Properties predicted by machine learning for known or invented materials (not simulated directly):

Compound; Symmetry; Case; Method; Remark; Result
Al2SiO5; R3; -; ML-r²SCANh; without LO-TO splitting; maximum zone-center phonon frequency (no LO-TO splitting) 1075 1/cm
ScAs3S6(101) surface; P21; from the bulk band edges; ML-r²SCAN; -; IP 5.90 eV
Na4(O2)3; Cc; -; ML-HSE06; -; predicted electronic band gap 1.99 eV
LaPd6Sn4; P-6m2; -; ML-r²SCAN; -; G 28.0 GPa
CaSiO3; R-3; Ca migration by the vacancy mechanism, charge: 2, path: the easiest; ML-HSE06 on a learned potential's paths; -; migration energy barrier 0.96 eV
HfTi4N6; Cmcm; -; ML-r²SCAN, from the Fermi surface; -; direction-averaged plasma frequency 2.99 eV
YHf5Sb6; C2/m; (310) surface; ML-r²SCAN; -; WF 3.96 eV
SrAl2Cl8; I41/acd; -; ML-r²SCAN+rVV10; -; average electron effective mass 0.47 m0
LaRhAu; Imm2; -; ML-r²SCAN; -; plasma frequency ω_p 3.17 eV
Mo3SnC4; Pm-3m; (100) surface; an ML model of the study of adsorption in HSE06 (starting from r²SCAN+rVV10's structures); -; HSE06 adsorption energy of S -0.77 eV
Ba3GeO6; Ia-3; -; ML-r²SCAN; -; G 23.1 GPa
Bi2CoRuO6(010) surface; Cm; -; ML-r²SCAN; -; IP 4.60 eV
Ba3TeO6; P21/c; -; ML-HSE06+D3; -; formation energy per atom -2.41 eV per atom
BeAl2O4(100) surface; Fd-3m; -; ML-RPBE; -; H adsorption energy (RPBE) 0.71 eV
double-layer MgBi2Se4; -; -; ML-r²SCAN+rVV10; this method failed a lab check; interfacial work of separation 0.285 J m-2
SrMgF4(114) surface; I41/a; -; ML-r²SCAN; -; IP 8.39 eV
a-Si0.66B0.22Ca0.12OxNy (N/(N+O) = 0.2); -; -; ML-r²SCAN; a learned potential made the glass; static k value 5.62
a-B5H32O7Si56 (1.870 g/cm3); -; -; ML-r²SCAN+rVV10; a learned potential made the glass; E_form -0.13 eV per atom
amorphous Zr0.7Hf0.3O1.45N0.36 on monolayer WS2; -; -; ML-r²SCAN with hybrid band edges; "a learned potential made the glass; this method failed a lab check"; ΔE_c (Zr0.7Hf0.3O1.45N0.36 relative to WS2) 1.30 eV
NaHoP4O12; P21/c; -; ML-r²SCAN; -; bulk elastic modulus 58 GPa
NaCeF4; Pnma; -; ML-r²SCAN+U; -; formation energy per atom -3.92 eV per atom
Sm3InS6; Pnnm; -; ML-r²SCAN+rVV10; -; formation energy per atom -2.04 eV per atom
film of NiTe2(0001) (P-3m1) on PbTi3O7(001) (P21/m); -; -; ML-r²SCAN+rVV10 with HSE06 band edges; this method failed a lab check; φ_Bn 1.22 eV
Nb2V8Te7P14O49; Cmcm; (021) surface; ML-r²SCAN+U; -; surface energy γ 0.74 J m-2
Pt7Hf6SnS28; R-3; -; ML-r²SCAN; -; total (electronic + ionic) dielectric constant 14.9
SrGd2O4(001) (Pnma)/InTaO4(010) (P2/c); -; -; ML-r²SCAN+rVV10; this method failed a lab check; separation work 1.51 J m-2
LaSeF(10-10) (P63/mmc)/MoSe2(0001) (P63/mmc) interface; -; -; ML-r²SCAN+rVV10 with HSE06 band edges; -; valence-band offset (LaSeF minus MoSe2) -0.04 eV
V5NiRh2; P-4m2; (001) surface; ML-RPBE; -; O adsorption energy (RPBE) -2.00 eV
a-GaOxNy (N/(N+O) = 0.37); -; -; ML-HSE06; a learned potential made the glass; predicted gap with tail states 3.07 eV
K4Na6Li10At10O5; I4/mmm; -; ML-r²SCAN+rVV10; -; average electron effective mass 0.31 m0
BeCd2Hg2Te5; Imm2; -; ML-r²SCAN+rVV10; -; hole mass 0.48 m0
amorphous As33Sb13Se54; -; -; an ML model of a learned potential; -; mass density (ρ) 4.54 g cm⁻³